Note: every value here is a machine-learned estimate of the named method's result; none was calculated or measured. Some random noise has been added.

Property: work of separation (relaxed, with the impurity staying on whichever surface gives the lower energy); system: tungsten (110)/rock salt-type tantalum nitride (110) with 3.7 atoms/nm² of phosphorus between film and substrate (remark: not checked against measurements); ML-predicted DFT-r2SCAN value: 2.6 J/m2.
In this work, the sequential binding energy (energy with which the preformed neutral cluster holds one further neutral interstitial) for interstitial scandium trapped by the Al3V cluster in Si-I at the ML-predicted DFT-HSE06 level is 2.1 eV.
According to ML-predicted DFT-HSE06, the binding energy Eb (neutral defects, positive means attraction) for antimony replacing silicon neighboring a chromium interstitial defect in zircon-type ZrSiO₄ equals about 0.8 eV.
Applied to titanium nitride (001) bonded to α-cristobalite-type silica (001) with 6.3 atoms/nm² of carbon in between (remark: this method failed a lab check: a work of adhesion's change between two substrates), ML-predicted r2SCAN+rVV10 gives the relaxed work of adhesion as about 0.8 J/m2.
The ML-predicted DFT-r2SCAN data give the work of separation for a layer of chromium (110) on a substrate of tungsten monoboride (112) with 9.1e14 hydrogen atoms per square centimetre sandwiched between them (remark: not checked against measurements) as 3.5 J/m2.
If you need the capture energy (drop in energy on adding one neutral interstitial to the neutral cluster) for silicon-I containing a single copper interstitial attached to the Sb2V cluster, ML-predicted DFT-HSE06 gives 3.2 eV.
Within the ML-predicted DFT-HSE06 approximation, the binding energy (energy released on pairing) for neutral defects for the oxygen vacancy next to a palladium interstitial in MgO takes the value about 5.8 eV.
The table lists the ML-predicted DFT-HSE06 binding energy (positive if they attract) (between neutral defects) for the Na–Pd complex (Na_Si–Pd_Si) in alpha-quartz silicon dioxide (P3₂21) as 4.61 eV.
The interfacial work of separation (both surfaces relaxed, impurity retained by the one that binds it more strongly) for the indium (101)/strontium molybdate(IV) (110) interface after the addition of 2.7 atoms of hydrogen per square nanometre (remark: not checked against measurements), according to ML-predicted DFT-r2SCAN, is 0.2 J/m2.
The ML-predicted DFT-r2SCAN value of the dopant segregation energy (positive if the dopant prefers the semiconductor interior to every interface site) for the Mo_i defect at the plane of contact between cobalt monosilicide (FeSi type) and silicon (111) (remark: an idealized interface) is -2.1 eV.
